Learned estimates of DFT results for materials that may not exist:

Bi2SiO5 [Cmc21], Zn_Si by an ML model of the study of a defect (r2SCAN, against HSE06's band edges) (remark: further charges may be stable) -> defect's formation energy in mid-gap, under the growth that favours it 0.5 eV
ordered CuGa0.5In0.5Te2 [I-4], Ga_In, growth conditions giving the lowest defect formation energy by ML-r2SCAN+rVV10 with HSE06 band edges (remark: further charges may be stable) -> formation energy with Fermi level in mid gap 0.0 eV
Ga6Ba2O11 [Pnnm], Si_Ga, growth conditions giving the lowest defect formation energy by ML-r2SCAN with HSE06 band edges (remark: further charges may be stable) -> formation energy with Fermi level in mid gap -0.8 eV
HgCuSbSe3 [P213], Na_Hg, growth conditions giving the lowest defect formation energy by ML-r2SCAN+rVV10 with HSE06 band edges (remark: further charges may be stable) -> formation energy with Fermi level in mid gap 0.3 eV
CdTe [F-43m], Br_i by an ML model of the study of a defect (r2SCAN, against HSE06's band edges) (remark: further charges may be stable) -> defect's formation energy in mid-gap, under the growth that favours it 1.9 eV
Cd4CoTe5 [R3m], Cd vacancy by an ML model of the study of a defect (r2SCAN+rVV10, against HSE06's band edges, with one trapped carrier's self-interaction removed) (remark: further charges may be stable) -> defect's formation energy in mid-gap, under the growth that favours it 0.7 eV
CuNdOSe [P4/nmm], F_O, growth conditions giving the lowest defect formation energy by ML-r2SCAN with HSE06 band edges (remark: further charges may be stable) -> formation energy with Fermi level in mid gap 0.8 eV
C6H8NO3P [P21], H_i, growth conditions giving the lowest defect formation energy by ML-r2SCAN with HSE06 band edges (remark: further charges may be stable) -> formation energy with Fermi level in mid gap 1.5 eV
ordered Sb2Se0.75S2.25 [P-1], Pt_Sb, growth conditions giving the lowest defect formation energy by ML-r2SCAN+rVV10 with HSE06 band edges (remark: further charges may be stable) -> formation energy with Fermi level in mid gap 1.1 eV
Ta2Pb2O7 [Ima2], S_O, growth conditions giving the lowest defect formation energy by ML-r2SCAN with HSE06 band edges (remark: further charges may be stable) -> formation energy with Fermi level in mid gap 2.1 eV
ordered PbZr0.5Ti0.5O3 [I4mm], Hg_Pb by an ML model of the study of a defect (r2SCAN, against HSE06's band edges) (remark: further charges may be stable) -> defect's formation energy in mid-gap, under the growth that favours it 0.8 eV
ordered CdTe0.875Se0.125 [F-43m], F_Te, growth conditions giving the lowest defect formation energy by ML-r2SCAN+rVV10 with HSE06 band edges (remark: further charges may be stable) -> formation energy with Fermi level in mid gap 1.2 eV
Be2Mg3CaSi6P12 [I-4], Si_Be, growth conditions giving the lowest defect formation energy by ML-r2SCAN with HSE06 band edges (remark: further charges may be stable) -> formation energy with Fermi level in mid gap 0.4 eV
Sn2Ba6GeTe5S5 [Cm], Sb_S, growth conditions giving the lowest defect formation energy by ML-r2SCAN+rVV10 with HSE06 band edges (remark: further charges may be stable) -> formation energy with Fermi level in mid gap 1.4 eV
CaGeN2 [Pbca], Ge_i, growth conditions giving the lowest defect formation energy by ML-r2SCAN with HSE06 band edges (remark: further charges may be stable) -> formation energy with Fermi level in mid gap 4.7 eV
MgCd3Se4 [P-43m], Se vacancy, in the growth that favours it most by ML-r2SCAN+rVV10 with HSE06 band edges (remark: further charges may be stable) -> formation energy with Fermi level in mid gap 1.5 eV